Surrogate-model predictions

formula	theory	remark	work per unit area to separate the interface into two free surfaces [J/m^2]
Fdd2 Y3Ge5(001) on Fm-3m Pd(110)	estimated r2SCAN+rVV10	-	4.06
cubic TaN(100)/CrB(010) stack	estimated r2SCAN+rVV10	-	3.7
Ru₂Si(001)/Ac(111) stack	estimated r2SCAN+rVV10	-	3.28
Mo₂GaC(0001)/ZrB₁₂(110) stack	estimated r2SCAN+rVV10	-	4.89
Ag₃Sn(001)/BaHI(001) stack	estimated r2SCAN+rVV10	this method failed a lab check: work of separation	0.32
hexagonal GaN(112̄0)/cubic C(110) stack	estimated r2SCAN+rVV10	-	2.63
Fm-3m Pt(100) on R-3c GaF3(01-12)	estimated r2SCAN+rVV10	this method failed a lab check: work of separation	0.53
cubic GeTe(110)/AgLaOS(001) stack	estimated r2SCAN+rVV10	-	0.98
Ta₂B(001)/RbN₃(112) stack	estimated r2SCAN+rVV10	this method failed a lab check: work of separation	0.72
V(100)/SnO₂(100) stack	estimated r2SCAN+rVV10	this method failed a lab check: work of separation	4.7
MoB(001)/Be(101̄1) stack	estimated r2SCAN+rVV10	-	4.59
Ta₂Si(101)/Ru₅Si₃(010) stack	estimated r2SCAN+rVV10	-	4.9